Neural-network predictions.

With ML-r²SCAN and r²SCAN+rVV10, we obtain for CdAlSbSe [R3m] an ε(0) of 11.
With ML-hybrid DFT (HSE06), we obtain for V3CuO8 [P-1] an ε(0) of 15.
With ML-r²SCAN and r²SCAN+rVV10, we obtain for olivine-type Mg2GeSe4 an ε(0) of 10.
With ML-DFT (r2SCAN), we obtain for LiCdBSe3 [Cc] an ε(0) of 9.
Calculations on Ba2P2O7 (dibarium diphosphate) [P-1] with ML-hybrid DFT (HSE06) yield an ε(0) of 10.
Calculations on AgBS2 [I-42d] with ML-DFT (r2SCAN) yield an ε(0) of 9.
With ML-r²SCAN and r²SCAN+rVV10, we obtain for Mg5BaAs4 [P-3m1] an ε(0) of 20.
With ML-r²SCAN0, we obtain for CdCa3O4 [Cmmm] an ε(0) of 14.
With ML-r²SCAN and r²SCAN+rVV10, we obtain for Sr4SbAsO [I4mm] an ε(0) of 19.
Calculations on Sr3Na2O4 [R-3m] with ML-DFT (r2SCAN) yield an ε(0) of 13.
Calculations on BiP5O14 [Pnma] with ML-DFT (r2SCAN) yield an ε(0) of 9.
Calculations on RuPbO3 [P4mm] with ML-DFT (r2SCAN) yield an ε(0) of 32.